ML-r2SCAN+rVV10 predicts that Cr3Se [R-3m, No. 166] has a ΔEf of -0.08 eV/atom.